Estimated by a model fitted to DFT

Within surrogate HSE06, a defect pair of a Be substitutional on In and the Fe interstitial in bixbyite indium oxide (Ia-3) is found to have a binding energy (positive if they attract) (Fermi level at the host's own trapped hole's level) of 1 eV. Within ML-HSE06, Ta on Hf's site next to Ti on Hf's site in monoclinic HfO2 (P21/c) is found to have a binding energy (positive if they attract) (Ta_Hf(-1) + Ti_Hf(-1) → Ta_Hf–Ti_Hf(-2)) of 0.01 eV. A defect pair of an I substitutional on O and the Li interstitial in α-quartz silica was studied in surrogate HSE06, where its binding energy (positive if they attract) (I_O(0) + Li_i(-1) → I_O–Li_i(-1)) equals 1.36 eV. Within ML-estimated HSE06, a defect pair of a Sr substitutional on Hf and a W substitutional on Hf in ordered Hf$_{0.5}$Zr$_{0.5}$O$_{2}$ (Pc) (an ordered alloy) is found to have a binding energy (positive if they attract) (Sr_Hf(-2) + W_Hf(+2) → Sr_Hf–W_Hf(0)) of 0.94 eV. A defect pair of a Ga substitutional on Al and a W substitutional on Al in θ-alumina (C2/m) was studied in ML-estimated HSE06, where its binding energy (positive if they attract) (Ga_Al(0) + W_Al(-1) → Ga_Al–W_Al(-1)) equals 0.05 eV. A defect pair of an Al substitutional on Si and a Se substitutional on O in sinoite (disilicon dinitride oxide) was studied in surrogate HSE06, where its binding energy (positive if they attract) (between neutral defects) equals 1.46 eV. A defect pair of an As substitutional on In and an As substitutional on In in cubic indium phosphide (F-43m) was studied in ML-HSE06, where its binding energy (positive if they attract) (Fermi level at the conduction band's bottom) equals 0.36 eV. A defect pair of a Ga substitutional on Si and a Mg substitutional on C in 4H-silicon carbide was studied in ML-estimated HSE06, where its binding energy (positive if they attract) (Ga_Si(-1) + Mg_C(0) → Ga_Si–Mg_C(-1)) equals 0.59 eV. A defect pair of a Sc substitutional on Ga and the vanadium interstitial in ZB gallium arsenide was studied in ML-HSE06, where its binding energy (positive if they attract) (Sc_Ga(0) + vanadium_i(+2) → Sc_Ga–vanadium_i(+2)) equals 0.21 eV. A defect pair of a Cu substitutional on In and a Mn substitutional on In in CuAu-I ordered In$_{0.5}$Ga$_{0.5}$As (P-4m2) (an ordered alloy) was studied in surrogate HSE06, where its binding energy (positive if they attract) (Cu_In(-1) + Mn_In(0) → Cu_In–Mn_In(-1)) equals 0.06 eV. A defect pair of a Ta substitutional on Ga and the K interstitial in beta-gallium oxide (C2/m) was studied in ML-predicted HSE06, where its binding energy (positive if they attract) (Fermi level at mid-gap) equals -0.67 eV. Within ML-HSE06, a defect pair of a Ge substitutional on Mo and a Sn substitutional on Mo in 2H-molybdenum disulfide (P6$_{3}$/mmc) is found to have a binding energy (positive if they attract) (Fermi level at mid-gap) of -0.08 eV. Within ML-estimated HSE06, a defect pair of a Na substitutional on Al and the Na interstitial in 2H-aluminum nitride is found to have a binding energy (positive if they attract) (Na_Al(0) + Na_i(+1) → Na_Al–Na_i(+1)) of 0.74 eV. Within estimated HSE06, a defect pair of an Ag substitutional on Zr and a N substitutional on O in monoclinic zirconia (P2$_{1}$/c) is found to have a binding energy (positive if they attract) (Ag_Zr(-3) + N_O(-1) → Ag_Zr–N_O(-4)) of -0.62 eV. Fe on Si's site next to Ti on Si's site in beta-Si3N4 (P63/m) was studied in ML-predicted HSE06, where its binding energy (positive if they attract) (Fe_Si(0) + Ti_Si(0) → Fe_Si–Ti_Si(0)) equals 0.23 eV. Lu on Sn's site next to Sc on Sn's site in α-SnO (P4/nmm) was studied in surrogate HSE06, where its binding energy (positive if they attract) (Lu_Sn(-1) + Sc_Sn(+1) → Lu_Sn–Sc_Sn(0)) equals 0.3 eV.